Learned estimates of DFT results for possibly hypothetical materials

ML-DFT-r2SCAN run on As1 Mg1 W1 (F-43m, #216) finished: plasma energy ħω_p (r2SCAN) = 4.24 eV
ML-DD-RSH-CAM with spin-orbit coupling run on La1 Mo1 N3 (R3c, #161) finished: estimated band gap = 1.84 eV
ML-DFT-r2SCAN run on C1 Gd2 N2 O4 Si1 (P21/c, #14) finished: εs = 12.9
ML-DFT-r2SCAN run on As2 Ba1 Ni3 (C2/m, #12) finished: estimated band gap = 0.00 eV
ML-DFT-r2SCAN run on a-As24P28Te48 (remark: a learned potential made the glass) finished: low-frequency dielectric constant = 25.0
ML-r²SCAN+rVV10 run on Bi (0001)/zircon-structured YVO4 (110) interface (remark: this method failed a lab check) finished: ideal work of separation (W_sep) = 0.27 J/m^2
ML-DFT-r2SCAN run on Bi2 Mg1 O4 (C2/m, #12) finished: high-frequency dielectric constant ε∞ (r2SCAN) = 4.99
ML-r²SCAN+rVV10 run on H1 Si2(201) surface (C2/m, #12) finished: ionization potential = 5.12 eV
ML-DFT-PBEsol run on C4H8ClN3O (P21/c) finished: εs = 4.48
an ML model of a learned potential run on a-Si12Sb11Se10Te67 finished: ρ = 5.17 g/cc
ML-r²SCAN+rVV10 run on Au(001) on CaWO4(001) (scheelite structure) (remark: this method failed a lab check) finished: ideal work of separation (W_sep) = 0.46 J/m^2
ML-r²SCAN+rVV10 run on amorphous 69La2O3–22B2O3–9Ta2O5 (mol%) (remark: a learned potential made the glass) finished: ρ = 6.01 g/cc
ML-r²SCAN+rVV10 with HSE06 band edges run on TiN (001)/fluorite-structured SrF2 (110) interface finished: n-type barrier height = 2.10 eV
ML-DFT-r2SCAN run on H8 Rb3 Re1 (I-42m, #121) finished: hole effective mass = 13.2 m_0
ML-r²SCAN+rVV10 run on amorphous Hf43Si36P21 oxide (remark: a learned potential made the glass) finished: ΔEf = -3.14 eV atom⁻¹
ML-r²SCAN+U and HSE06 run on Ca3 Mo1 O9 Zr2 (C2/m, #12) finished: εs = 32.0
ML-DFT-r2SCAN run on Ag6 Cr1 Hf1 O8 (C2/c, #15) (remark: without LO-TO splitting) finished: highest-frequency Γ mode without LO–TO splitting = 809 1/cm
ML-r²SCAN+rVV10 run on I3 Pa3 S4 Se2 (P21, #4) finished: incompressibility = 28.4 GPa
ML-r²SCAN with hybrid band edges run on InGaAs2–a-Nb0.7Zr0.3Al1.65 interface (remark: a learned potential made the glass; this method failed a lab check) finished: conduction-band offset ΔEc (barrier for electrons) = 1.51 eV
ML-r²SCAN on a learned potential's paths run on Ca3 In1 Pt1 Sr1 (C2/m, #12), v_Pt migration, path: the easiest finished: diffusion barrier = 1.81 eV
ML-DFT-r2SCAN run on Cu3 O8 V2 (P-1, #2), Va_V^×, V-rich finished: formation energy = 11.29 eV
ML-DFT-r2SCAN run on SiO2/HfO2 (amorphous, dipole layer: Th oxide) (remark: a learned potential made the glass; this method failed a lab check; the HfO2 is largely crystalline) finished: ΔVth = -0.413 V
ML-DFT-r2SCAN run on C10H18BF3NO3PS (P-1, #2), at 300 K finished: κ_lat without phonon-isotope scattering = 1.05 W m-1 K-1
ML-DFT-HSE06 run on CdInSbTe (R3m) finished: heat of formation = -0.37 eV atom⁻¹
ML-DFT-r2SCAN run on Al6 Ga4 Ir2 Y6 Zn3 (Cmm2, #35) finished: plasma energy ħω_p = 2.54 eV
ML-r²SCAN+rVV10 run on a-Sb23Hf12Te65 (remark: a learned potential made the glass) finished: ρ = 6.19 g/cc
ML-DFT-r2SCAN run on Co2 Nb1 W1 (C2/m, #12) finished: plasma energy ħω_p = 3.23 eV
ML-DD-RSH-CAM run on K1 La1 Mo2 O8 (C2/m, #12), Na_K (remark: further charges may be stable) finished: (0/−) CTL above the VBM = 6.09 eV
ML-r²SCAN+U and HSE06 run on Mn1 O8 P2 Sr1 Zn1 (P-1, #2) finished: high-frequency dielectric constant ε∞ = 2.82
an ML model of a dielectric-dependent hybrid + spin-orbit coupling run on interface of Ba0.5Sr0.5ZrO3 with KTa0.75Nb0.25O3, coherently strained to (001)-oriented Ba0.5Ca0.5SnO3 (remark: this method failed a lab check) finished: conduction band offset (second layer relative to the first layer) = -1.76 eV
ML-r²SCAN+rVV10 run on Ac1 Ce2 K3 S6 (C2/m, #12) finished: estimated band gap = 0.93 eV
ML-r²SCAN with HSE06 band edges run on B2 Ba1 F8 (R-3m, #166), v_B, in the growth that favours it most (remark: further charges may be stable) finished: formation energy with the Fermi level at midgap = 1.12 eV